Machine-learning estimates (not simulated directly).

Within ML-RPBE, a trigonal Ru2PbTe3(10-12) slab [P-3m1] is found to have an adsorption energy of H by RPBE of -0.13 eV.

Within an ML model of the study of adsorption in HSE06 (starting from r²SCAN's structures), a tetragonal YSc2AgN(0 0 1) slab [P4/mmm] is found to have an adsorption energy of H by HSE06 of -0.93 eV.

a rhombohedral Co2Cu3Si12Ni6Ir(02-21) slab [R-3m] was studied in ML-r²SCAN, where its adsorption energy of H by r2SCAN equals -0.49 eV.

The (10-11) surface of Ta3Ir3Si2 [R32] was studied in an ML model of the study of adsorption in HSE06+D4 (starting from r²SCAN's structures), where its adsorption energy of O by HSE06+D4 equals -1.87 eV.

Within an ML model of the study of adsorption in HSE06 (starting from r²SCAN+rVV10's structures), a monoclinic C18H14F4I2N4(1 1 -6) slab [C2/m] is found to have an adsorption energy of CO by HSE06 of -0.05 eV.

The (103) surface of C15H15NO4S [P-1] was studied in ML-RPBE, where its adsorption energy of O by RPBE equals 1.99 eV.

a monoclinic Ti6N5(1 0 -1) slab [C2/m] was studied in an ML model of the study of adsorption in HSE06 (starting from r²SCAN+rVV10's structures), where its adsorption energy of CO by HSE06 equals -2.66 eV.

Within ML-RPBE, a trigonal Ti10Ga6C(3-1-21) slab [P-31m] is found to have an adsorption energy of C by RPBE of 0.65 eV.

The (114) surface of La3TiIn12 [P4/mmm] was studied in an ML model of the study of adsorption in HSE06 (starting from r²SCAN's structures), where its adsorption energy of OH by HSE06 equals -1.30 eV.

an orthorhombic BaEr2S4(2 1 0) slab [Pnma] was studied in an ML model of the study of adsorption in HSE06 (starting from r²SCAN+rVV10's structures), where its adsorption energy of O by HSE06 equals 1.23 eV.

a monoclinic HoTaO4(1 1 -1) slab [P2/c] was studied in ML-r²SCAN, where its adsorption energy of F by r2SCAN equals 1.18 eV.

a tetragonal NaAu2Al2(0 0 1) slab [P4/nmm] was studied in an ML model of the study of adsorption in HSE06 (starting from r²SCAN+rVV10's structures), where its adsorption energy of S by HSE06 equals -1.28 eV.

a tetragonal CaMnSiS4(1 0 0) slab [I-4] was studied in an ML model of the study of adsorption in HSE06 (starting from r²SCAN+rVV10's structures), where its adsorption energy of S by HSE06 equals 0.40 eV.

Within an ML model of the study of adsorption in HSE06 (starting from r²SCAN's structures), an orthorhombic Hf12MgIr5(0 1 0) slab [Immm] is found to have an adsorption energy of F by HSE06 of -2.85 eV.

Within ML-RPBE, a cubic Ta2TcOs(1 1 0) slab [Fm-3m] is found to have an adsorption energy of H by RPBE of -0.82 eV.

an orthorhombic Rh3ZnAg2(1 0 0) slab [Cmcm] was studied in ML-r²SCAN, where its adsorption energy of H by r2SCAN equals -0.36 eV.